Compound & Functional & Density (d) [g/cc] \\
\hline
magnesium silicon strontium oxide glass (Mg$_{0.4}$Si$_{0.39}$Sr$_{0.21}$O$_{1.39}$) & an ML model of a learned potential & 3.16 \\
Ti$_{17.8}$Ge$_{16.4}$O$_{60.5}$N$_{5.3}$ glass & an ML model of a learned potential & 3.94 \\